# Predictions of a model fitted to DFT for possibly hypothetical materials (not first-principles results)

Formula  Functional  Remark  Work of separation [J/m²]
R3m GeTe(11-20) on I-42m Zr3GeO8(103)  ML-r2SCAN+rVV10  this method failed a lab check  1.0